Within ML-r2SCAN, Mg₃Mn₃As₈ (space group Immm) is found to have an interband ε_2 at 3 eV of 14.1. TiPd₂Rh (space group I4/mmm) was studied in ML-r2SCAN, where its interband ε_2 at 3 eV equals 24.3. Within ML-r2SCAN, Hf₆TiAl₂B₆ (space group Cmmm) is found to have an interband ε_2 at 3 eV of 15.8. CaYAsGe (space group Amm2) was studied in ML-r2SCAN, where its interband ε_2 at 3 eV equals 13.0. Mg₂Zn₂Al₃ (space group C2/m) was studied in ML-r2SCAN, where its interband ε_2 at 3 eV equals 10.7. Within ML-r2SCAN, Sr₂GaSn₃ (space group Cm) is found to have an interband ε_2 at 3 eV of 16.2. Within ML-r2SCAN, BaZn₁₃ (space group Fm-3c) is found to have an interband ε_2 at 3 eV of 17.5. TbRh₂P₂ (space group I4/mmm) was studied in ML-r2SCAN, where its interband ε_2 at 3 eV equals 11.9. Within ML-r2SCAN, Mg6ScSnB6W2 (space group P-4m2) is found to have an interband ε_2 at 3 eV of 14.3. Within ML-r2SCAN, MgTi₂CoZn₂Al₃ (space group Amm2) is found to have an interband ε_2 at 3 eV of 15.7. Within ML-r2SCAN, Fr₄BaCr₃Ga₂Co₃ (space group P4₂/mnm) is found to have an interband ε_2 at 3 eV of 9.4. Within ML-r2SCAN, Pd₈AuAs₂ (space group C2/m) is found to have an interband ε_2 at 3 eV of 11.2.